Surrogate-model predictions

ML-estimated r2SCAN+rVV10 predicts that I4/mcm KInTe2(100) on Fm-3m PbSe(111) has a work of separation of 0.29 J/m².
ML-estimated r2SCAN+rVV10 predicts that a film of body-centered tetragonal indium(001) on tetragonal Mn<sub>2</sub>Au(110) has a work of separation of 1.68 J/m².